A fitted model's guesses for possibly hypothetical materials (not calculations):

With ML-hybrid DFT (HSE06), we obtain for orthorhombic AlBN2 (Cmc21, No. 36) an estimated band gap of 4.20 eV.
Calculations on monoclinic TiW(BiO4)2 (P21/m, No. 11) with ML-r²SCAN+U and HSE06 yield a static dielectric constant of 57.5.
With ML-DFT (r2SCAN), we obtain for the (11-20) surface of trigonal TiRu3Be8 (P3m1, No. 156) a surface energy of 2.83 J/m2.
Calculations on monoclinic As2S3 (P21/c, No. 14) with ML-r²SCAN and r²SCAN+rVV10 yield an electronic permittivity of 6.85.